# Approximate values from a learned model for materials that may not exist (not simulated directly)

| Formula | Symmetry | Functional | Hole density-of-states effective mass [mₑ] |
|---|---|---|---|
| monoclinic CaZrSiO$_{5}$ | #15 | ML-r2SCAN meta-GGA | 6 |
| monoclinic Fr$_{2}$UO$_{2}$S$_{2}$ | #12 | ML-r²SCAN+rVV10 | 7 |
| BaZrGe15Se13S5 | Cm | ML-r²SCAN+rVV10 | 1.8 |
| triclinic VFe$_{2}$P$_{3}$Se$_{12}$O$_{3}$ | #2 | ML-r²SCAN+U | 5 |
| orthorhombic BaScIn | #62 | ML-r2SCAN meta-GGA | 2.4 |
| monoclinic LiTlFe$_{2}$Cl$_{8}$ | #12 | ML-r²SCAN+U+rVV10 | 6 |
| monoclinic Zn$_{2}$MnTa$_{2}$O$_{8}$ | #15 | ML-r²SCAN+U | 12 |
| orthorhombic Li$_{2}$Ni(PO$_{4}$)F | #62 | ML-r²SCAN+U | 6 |
| Mg(BH4)2 | I4122 | ML-r2SCAN meta-GGA | 3.6 |
| Fr4SrCa3Br12 (francium strontium calcium bromide) | Im-3m | ML-r²SCAN+rVV10 | 8 |
| C2H8Br3CuNdO | P-1 | ML-r²SCAN+rVV10 | 9 |
| orthorhombic Mn(TeO$_{2}$)$_{2}$(AsF$_{6}$)$_{2}$ | #43 | ML-r²SCAN+U | 13 |